Estimates, from a fitted model

Columns: ML-estimated thermal conductivity [W/(m K)]; ML-estimated Debye temperature [K]; ML-estimated Vickers hardness H_V [HV]; ML-estimated linear thermal expansion coefficient [10⁻⁶ K⁻¹]; ML-estimated mean atomic volume [Å³/atom]
BeAl1.98Cr0.02O4 (Pnma, no. 62) is 28.5 1051 1870 7.4 8.15
AlSiH9C3I2Se (P2_1/c, no. 14) is 1.66 187 141 25 15.94
YbZn2Bi2 is 1.92 164 173 15 27.3
Se3SrV is 0.57 204 239 17 23.5
Na3Al5Ga2SiO14 is 3.30 532 785 9 12.55
Zr0.2Ti0.8CoSb is 13.6 407 781 9 17.21
SnGe7Pd3 is 17.0 269 493 14 18.06
Bi2S4O15 is 1.56 300 262 16 13.64
KSbTe2 is 0.80 163 75 25 35.5
Fddd Ga2Nb is 14.0 388 569 11 16.30
Cd0.54Ba0.46F2 is 1.55 280 153 18 15.69
InCoP (Pnma, no. 62) is 11.7 353 750 12 15.51
CaCrO2 is 4.95 524 718 11 12.11
ScGaO3 is 11.5 614 1213 8.0 10.99
Mg3Bi is 10.5 236 154 21 25.1
Ga5AsNi2 (Immm, no. 71) is 25.0 320 443 15 15.54
Mg3Al2Ge3O12 is 4.30 665 1379 6.7 9.87
SnS0.2Se0.8 is 1.12 194 70 16 26.2
NaSb0.96As0.04Te2 is 0.63 168 70 27 31.4
BiAg3 is 34.3 158 153 23 19.88
RbMgSb is 3.01 216 178 24 33.7
CuMgO2 (R-3m, no. 166) is 10.2 571 789 12 9.68
Sm3Ga4.92Al0.08O12 is 5.9 520 1363 7.8 11.99
PrMn4Sb12 is 2.25 251 312 15 24.3
Ba3Fe6Ge3Bi4O24 is 1.84 329 530 7.6 14.29
Ba0.39K0.61Ru2As2 is 11.9 244 470 18 20.9
Ag3NbO3.8Se0.2 (P-43m, no. 215) is 0.78 206 253 14 14.99
Mg3H14Se3N2O16 is 1.21 392 190 24 9.89
SrB1.56C0.44 is 11.8 536 1247 8 14.70
KCoSb is 4.39 185 261 26 28.3
Cd2Sn is 37.8 176 115 22 25.5
BiScTe3 is 1.03 181 128 14 31.2